Al2Zr2Sc (P4/mbm) | ML-r2SCAN | daylight through a 10 nm film: 35 %
CuRh2La4 (C2/m) | ML-r2SCAN | daylight through a 10 nm film: 29 %